Estimates for ideal, clean interfaces

1. Fm-3m Rh(110) on P2/c InTaO4(110): ML-estimated r2SCAN+rVV10 (remark: this method failed a lab check: work of separation) work of separation 1.63 J/m²
2. P63mc CuI(10-10) on Pmn21 Cu2ZnSiS4(010): ML-estimated r2SCAN+rVV10 work of separation 0.25 J/m²
3. Cmc21 BaZnF4(010) on P42/mnm MnF2(100): ML-estimated r2SCAN+rVV10 work of separation 0.53 J/m²
4. Zr(0001) on VC(001) (rock salt structure): ML-estimated r2SCAN+rVV10 (remark: this method has passed no lab check, and failed one on pairs that react) work of separation 4.07 J/m²
5. cubic LaCd(110)/tetragonal MnPt(001) interface: ML-estimated r2SCAN+rVV10 work of separation 2.81 J/m²
6. cubic TiTc(110)/hexagonal Mo$_2$GaC(10$\bar{1}$0) interface: ML-estimated r2SCAN+rVV10 work of separation 3.9 J/m²
7. cubic ZnS(110)/monoclinic BiVO$_4$(010) interface: ML-estimated r2SCAN+rVV10 work of separation 0.61 J/m²
8. hexagonal Ti$_2$AlC(0001)/trigonal La$_2$O$_3$(0001) interface: ML-estimated r2SCAN+rVV10 (remark: this method failed a lab check: work of separation) work of separation 2.25 J/m²
9. orthorhombic MgB$_7$(001)/rhombohedral NiCl$_2$(0001) interface: ML-estimated r2SCAN+rVV10 work of separation 0.39 J/m²
10. Pnma CoB(110) on R-3m NaYS2(10-14): ML-estimated r2SCAN+rVV10 (remark: this method failed a lab check: work of separation) work of separation 1.4 J/m²
11. cubic CdF$_2$(111)/hexagonal ScAl$_3$C$_3$(0001) interface: ML-estimated r2SCAN+rVV10 work of separation 1.73 J/m²
12. cubic NbC(100)/cubic TmIn$_3$(111) interface: ML-estimated r2SCAN+rVV10 work of separation 1.64 J/m²
13. Y(0001) on a LaScO$_3$(100) (orthorhombic perovskite structure) substrate: ML-estimated r2SCAN+rVV10 (remark: this method failed a lab check: a work of adhesion's change between two substrates) work of separation 1.98 J/m²
14. cubic YPt$_2$(110)/cubic LaAlO$_3$(110) interface: ML-estimated r2SCAN+rVV10 (remark: this method failed a lab check: work of separation) work of separation 1.92 J/m²
15. hexagonal Lu(0001)/cubic NbN(100) interface: ML-estimated r2SCAN+rVV10 work of separation 3.1 J/m²
16. Sr(001) on a TiO2-terminated BaTiO$_3$(001) (cubic perovskite structure) substrate: ML-estimated r2SCAN+rVV10 (remark: this method failed a lab check: a work of adhesion's change between two substrates) work of separation 2.19 J/m²
17. Fm-3m Ir(111) on R-3m RbLuS2(10-14): ML-estimated r2SCAN+rVV10 (remark: this method failed a lab check: work of separation) work of separation 1.34 J/m²
18. cubic TbZn(100)/rhombohedral CdCN$_2$(01$\bar{1}$2) interface: ML-estimated r2SCAN+rVV10 (remark: this method failed a lab check: work of separation) work of separation 2.11 J/m²
19. P42/mnm RuO2(100) on Pm-3n Cr3Si(100): ML-estimated r2SCAN+rVV10 work of separation 4.79 J/m²
20. orthorhombic YBO$_3$(100)/tetragonal InGaSb$_2$(100) [zincblende (110)] interface: ML-estimated r2SCAN+rVV10 work of separation 0.91 J/m²
21. P-3m1 Hf2N2S(01-11) on Fd-3m ZnAl2S4(100): ML-estimated r2SCAN+rVV10 work of separation 0.79 J/m²
22. P4/mmm MnPt(001) on I4/m Ti4O5(001): ML-estimated r2SCAN+rVV10 work of separation 2.3 J/m²
23. orthorhombic Ir$_3$Si$_4$(100)/tetragonal AlInP$_2$(001) [zincblende (100)] interface: ML-estimated r2SCAN+rVV10 (remark: this method failed a lab check: work of separation) work of separation 2 J/m²
24. trigonal Nd$_2$O$_2$Se(0001)/trigonal Pr$_2$O$_2$S(0001) interface: ML-estimated r2SCAN+rVV10 work of separation 2.03 J/m²
25. R-3m ScAlCO(10-11) on P63/mmc BN(0001): ML-estimated r2SCAN+rVV10 work of separation 0.44 J/m²
26. F-43m AlP(110) on F-43m GaAs(100): ML-estimated r2SCAN+rVV10 work of separation 1.33 J/m²
27. I-4 Cu2ZnSnS4(100) on Pm-3m PbTiO3(100): ML-estimated r2SCAN+rVV10 work of separation 0.41 J/m²
28. cubic LuMg(100)/orthorhombic Ir$_2$Si(001) interface: ML-estimated r2SCAN+rVV10 work of separation 4.41 J/m²
29. cubic Ag(100)/tetragonal LaCuOSe(102) interface: ML-estimated r2SCAN+rVV10 (remark: this method failed a lab check: work of separation) work of separation 1 J/m²
30. cubic LaSb(100)/orthorhombic Nb$_2$B$_3$(010) interface: ML-estimated r2SCAN+rVV10 work of separation 2.74 J/m²
31. cubic VN(100)/rhombohedral Bi(01$\bar{1}$2) interface: ML-estimated r2SCAN+rVV10 work of separation 0.8 J/m²
32. W(100) [Im$\bar{3}$m]/rhombohedral TeO$_3$(01$\bar{1}$2) interface: ML-estimated r2SCAN+rVV10 (remark: this method failed a lab check: work of separation) work of separation 6.95 J/m²